These calculated values have been blurred a little, so none is exact

4H-SiC, (Si_C–Oᵢ) defect complex by approximate HSE06 => binding energy of the complex for (Si_C–Oᵢ)²⁺ formed from Si_C¹⁺ + Oᵢ¹⁺ (> 0 is attractive) 2.48 eV
HfO2 (Pca21), La on Hf's site next to Ta on Hf's site by approximate HSE06 (remark: some electrons of La_Hf–Ta_Hf(-4) may be the host's own; La_Hf–Ta_Hf(-4) may not be converged) => (3-/4-) CTL above the VBM 5.22 eV